Estimated by a model fitted to DFT

Formula & Functional & Remark & Interface separation energy [J/m^2] \\
\hline
P4/mmm TiAlN2(001) [rock salt (100)] on R-3m Bi2GeTe4(0001) & ML-predicted r²SCAN+rVV10 & this method failed a lab check: work of separation & 0.91 \\